Formula, Symmetry, Case, Theory, Remark, Result
BiAuH2, R-3m, "neutral Bi vacancy, Bi-rich", ML-r2SCAN+rVV10, -, defect formation energy 0.5 eV
RuCu2, "Immm, #71", (110) surface, ML-r2SCAN meta-GGA, -, work function 4.9 eV
PmPd2Pb, "Fm-3m, #225", -, ML-r2SCAN meta-GGA, -, plasma frequency ωp 4.7 eV
CaGeV2O8, "P-3, #147", -, ML-r2SCAN meta-GGA, -, me* 4 m₀
SrRhTiIr2, "I-4m2, #119", -, ML-r2SCAN meta-GGA, -, bulk modulus K 148 GPa
manganese monosilicide on an aluminum nitride (000-1) substrate, -, -, ML-r2SCAN with HSE06 band edges, this method failed a lab check, n-type Schottky barrier height 2.3 eV
CeThN2, "P63/mmc, #194", -, ML-r2SCAN meta-GGA, -, predicted band-gap energy 0.0 eV
K2V2Pd3PbO11, "R3, #146", "Pd–V exchange defect, charge: 0", ML-r2SCAN meta-GGA, -, ΔE for site exchange of a nearby atom pair 2.3 eV
YGaN2, "I-42d, #122", (101) surface, ML-r2SCAN meta-GGA, -, surface energy σ 1.6 J/m^2
Ce2Rh2Ga, "P-1, #2", -, ML-r2SCAN meta-GGA, -, predicted band-gap energy 0.0 eV
YIn3Ga2, "P-62m, #189", -, ML-r2SCAN meta-GGA, -, ΔHf -0.3 eV per atom
ordered SrSe0.25S0.75, "C2/m, #12", "selenium antisite on the sulfur site, in the growth limit that most favours this defect", ML-r2SCAN with HSE06 band edges, further charges may be stable, formation energy for EF in the middle of the band gap 0.0 eV
"Zn0.5625Cd0.4375Se/Zn0.5625Cd0.1875Mg0.25Se, strained to InP (110)", -, -, ML-HSE06 + spin-orbit coupling, this method failed a lab check, conduction band offset of Zn0.5625Cd0.1875Mg0.25Se with respect to Zn0.5625Cd0.4375Se 0.3 eV
monolayer α-In2Se3 (tetrahedral In down) on ZrN(100), -, -, ML-r2SCAN+rVV10, -, work of adhesion W_adh for rigid separation 1.6 J/m^2
BaCuSiTe3, "Pc, #7", -, ML-r2SCAN+rVV10 and HSE06, -, ε(0) 12
Fe3Cu/a-HfSiO4 interface, -, -, ML-r2SCAN meta-GGA, a learned potential made the glass; this method failed a lab check, effective work function of the metal on the dielectric 4.3 eV
TlLaSeS, "R3m, #160", "lanthanum antisite on the selenium site, in the growth limit that most favours this defect", ML-r2SCAN+rVV10 with HSE06 band edges, further charges may be stable, formation energy for EF in the middle of the band gap 4.4 eV
1L-MoSe2/Ti2CCl2 interface, -, -, ML-r2SCAN+rVV10, -, work of adhesion W_adh for rigid separation 0.3 J/m^2
amorphous Ta0.63Ge0.2Al0.13Hf0.04O2.25, -, -, ML-r2SCAN with HSE06's shift, a learned potential made the glass; this method failed a lab check, predicted E_Tauc 4.9 eV
Sr4La3Nb9Cu8O32, "P2/m, #10", -, ML-r2SCAN meta-GGA, -, shear modulus μ 72 GPa
amorphous La0.34Al0.25Si0.24Sr0.17O1.54, -, -, ML-r2SCAN with HSE06's shift, a learned potential made the glass; this method failed a lab check, predicted E_Tauc 5.9 eV
KVP2Se7, "C2, #5", -, ML-HSE06 hybrid DFT, -, predicted band-gap energy 1.9 eV
LaNi6Zn6, "Immm, #71", -, ML-r2SCAN meta-GGA, -, plasma frequency ωp 3.6 eV
PtI2 bilayer, -, -, ML-r2SCAN+rVV10, this method failed a lab check, reversible work of separation per unit interface area 0.31 J/m^2
iron tetraboride on a cadmium selenide (000-1) substrate, -, -, ML-r2SCAN meta-GGA, -, interface energy E_int 1.8 J/m^2
ZrAu4, "I4/m, #87", (121) surface, ML-RPBE, -, work function 4.6 eV
dicalcium nitride on an AlGaAs2(110) substrate, -, -, ML-r2SCAN with HSE06 band edges, this method failed a lab check, n-type Schottky barrier height 0.8 eV
amorphous Ba0.8Ta0.2Ox, -, -, ML-r2SCAN+rVV10, a learned potential made the glass, E-modulus 43 GPa
amorphous La34Fe32Sc22Zr12 oxide, -, -, ML-r2SCAN+rVV10, a learned potential made the glass, mass density 5.4 g/cm3
Ba3PoRuO7, "I4mm, #107", -, ML-r2SCAN meta-GGA, -, bulk modulus K 104 GPa
Y7Co4Ge3, "Cmmm, #65", -, ML-r2SCAN meta-GGA, -, predicted band-gap energy 0.0 eV
BiNi4O8, "R-3m, #166", (10-11) surface, ML-r2SCAN meta-GGA, -, work function 5.1 eV